Machine-learning estimates, not calculations

With ML-estimated r2SCAN+rVV10, we obtain for trigonal Ho₂O₂Se(011̄1) covered by cubic Pd₁₆S₇(110) (remark: this method failed a lab check: work of separation) a work of separation per unit area of 1.29 J m⁻².